Surrogate-model predictions

According to ML-HSE06, Cl on Si's site next to Cl on Si's site in 4H-SiC (P63mc) has a binding energy (positive if they attract) (Cl_Si(-1) + Cl_Si(0) → Cl_Si–Cl_Si(-1)) of 1.7 eV.